# Properties predicted by machine learning for materials that may not exist

At the ML-r²SCAN level, the (10-17) surface of Au4NiRh3 [R-3m] shows a work function φ of 5.1 eV.
According to ML-r²SCAN, B$_{2}$C$_{6}$N$_{3}$Rh$_{9}$(0 1 0) surface [Pm] has a work function φ of 4.8 eV.